* KIn3 [I-4m2]: ML-DFT (r2SCAN) rigidity modulus 15.5 GPa
* amorphous SnSe: ML-r²SCAN with HSE06's shift (remark: a learned potential made the glass; this method failed a lab check) predicted Tauc gap 0.88 eV
* tetragonal AgPd6Sn [P4/mmm]: ML-DFT (r2SCAN) unscreened plasma frequency 4.92 eV
* yttrium gallium garnet (Ga5O12Y3), Hf_Y: ML-hybrid DFT (HSE06) (remark: further charges may be stable) (1+/0) CTL above the VBM 5.07 eV
* La2Y7AlTe5 [Cmmm]: ML-r²SCAN+rVV10 rigidity modulus 33.8 GPa
* In0.25Al0.75Sb/In0.5Al0.1875Ga0.3125As on InP(001): ML-HSE06 + spin-orbit coupling (remark: this method failed a lab check) Ec(second layer) - Ec(first layer) -0.65 eV
* trigonal CGa2Ti6 [P-3m1]: ML-DFT (PBEsol) bulk modulus K 135 GPa
* tetragonal FeK6O4 [P42/nmc]: ML-r²SCAN+U CBM effective mass 0.54 m₀